Machine-learning estimates, not calculations

Within ML-estimated r2SCAN+rVV10, cubic CoSi (110) on hexagonal Tc (10-10) is found to have a work of separation (WoS) of 4.31 J m⁻².